{"compound": "amorphous Zr23.1Ti4.9Nb4.6O67.4", "method": "ML-r2SCAN meta-GGA", "remark": "a learned potential made the glass", "static dielectric constant": 25}
{"compound": "amorphous Al71Fe29 oxynitride with 24% N", "method": "ML-r2SCAN meta-GGA", "remark": "a learned potential made the glass", "static dielectric constant": 11}
{"compound": "amorphous P26.3Si2.6O71.1", "method": "ML-r2SCAN meta-GGA", "remark": "a learned potential made the glass", "static dielectric constant": 5.1}
{"compound": "amorphous Al56Hf35Ta9 oxide", "method": "ML-r2SCAN meta-GGA", "remark": "a learned potential made the glass", "static dielectric constant": 13}
{"compound": "amorphous In21.3Pb14.6Ge5.8O58.2", "method": "ML-r2SCAN meta-GGA", "remark": "a learned potential made the glass", "static dielectric constant": 17}
{"compound": "amorphous SiN0.087 (2.399 g/cm3)", "method": "ML-r2SCAN meta-GGA", "remark": "a learned potential made the glass", "static dielectric constant": 17}
{"compound": "amorphous Al32.1Y11.3O39.6N17", "method": "ML-r2SCAN meta-GGA", "remark": "a learned potential made the glass", "static dielectric constant": 12}
{"compound": "amorphous GaAsSeS (atomic ratio Ga:As:Se:S = 23:8:40:29)", "method": "ML-r2SCAN meta-GGA", "remark": "a learned potential made the glass", "static dielectric constant": 11}
{"compound": "amorphous SnSbTe (atomic ratio Sn:Sb:Te = 38:19:43)", "method": "ML-r2SCAN meta-GGA", "remark": "a learned potential made the glass", "static dielectric constant": 42}
{"compound": "amorphous La67Te19Ge14 oxide", "method": "ML-r2SCAN meta-GGA", "remark": "a learned potential made the glass", "static dielectric constant": 20}
{"compound": "amorphous AsSbTe (atomic ratio As:Sb:Te = 33:26:41)", "method": "ML-r2SCAN meta-GGA", "remark": "a learned potential made the glass", "static dielectric constant": 36}
{"compound": "amorphous Si31.8Y8.4O26.9N32.9", "method": "ML-r2SCAN meta-GGA", "remark": "a learned potential made the glass", "static dielectric constant": 10}
{"compound": "amorphous B36Sr23Si22Al19 oxynitride with 9% N", "method": "ML-r2SCAN meta-GGA", "remark": "a learned potential made the glass", "static dielectric constant": 7.1}
{"compound": "amorphous Ta24Ge2.7Ti1.5La1.5O70.4", "method": "ML-r2SCAN meta-GGA", "remark": "a learned potential made the glass", "static dielectric constant": 18}
{"compound": "amorphous Bi18.3Nb10.7Hf5.5O65.4", "method": "ML-r2SCAN meta-GGA", "remark": "a learned potential made the glass", "static dielectric constant": 27}
{"compound": "amorphous Ti8.6Ge8.3Nb8.3Te6.7O68.1", "method": "ML-r2SCAN meta-GGA", "remark": "a learned potential made the glass", "static dielectric constant": 18}
{"compound": "amorphous Y28.2Ta8.4O63.4", "method": "ML-r2SCAN meta-GGA", "remark": "a learned potential made the glass", "static dielectric constant": 20}
{"compound": "amorphous AgTeSe (atomic ratio Ag:Te:Se = 55:20:25)", "method": "ML-r2SCAN meta-GGA", "remark": "a learned potential made the glass", "static dielectric constant": 23}
{"compound": "amorphous Al50Si21B15Sc14 oxynitride with 45% N", "method": "ML-r2SCAN meta-GGA", "remark": "a learned potential made the glass", "static dielectric constant": 10}
{"compound": "amorphous SiN:H (80 at.% Si, 11 at.% N and 9 at.% H, 2.381 g/cm3)", "method": "ML-r2SCAN meta-GGA", "remark": "a learned potential made the glass", "static dielectric constant": 16}
{"compound": "amorphous B63Bi37 oxide", "method": "ML-r2SCAN meta-GGA", "remark": "a learned potential made the glass", "static dielectric constant": 13}
{"compound": "amorphous GaAsSbTe (atomic ratio Ga:As:Sb:Te = 32:22:4:42)", "method": "ML-r2SCAN meta-GGA", "remark": "a learned potential made the glass", "static dielectric constant": 18}
{"compound": "amorphous Ge49As21Te30", "method": "ML-r2SCAN meta-GGA", "remark": "a learned potential made the glass", "static dielectric constant": 26}
{"compound": "amorphous Sn42Si29Al29 oxide", "method": "ML-r2SCAN meta-GGA", "remark": "a learned potential made the glass", "static dielectric constant": 9}